Calculated results with some random noise added

We ran approximate r2SCAN on Ag_i carrying total charge +1 in SnO (tetragonal) and found that its long-range migration barrier (within the (0 0 1) plane) is 0.62 eV. We ran approximate r2SCAN on Sb atom at an interstitial site, q = +3 in α-quartz SiO2 (remark: The lowest form's or the saddle's largest moves, in the smaller cell and then in HSE06, add up to over 0.8 Å, so HSE06's value is less sure) and found that its kinetic barrier to long-range diffusion (along [0 0 1]) is 1.04 eV. When Fe in interstitial configuration with charge +1 in zinc-blende GaAs (unpaired electrons: 3) is calculated with approximate r2SCAN (remark: The search reached its limit of time before it had tried every likely hop, so a lower path is likelier than usual), the long-range migration barrier (in all three dimensions) is 0.11 eV. We ran approximate HSE06 on P in interstitial configuration carrying total charge +5 in Y3Al5O12 in Ia-3d (garnet) and found that its migration barrier (in all three dimensions) is 3.09 eV.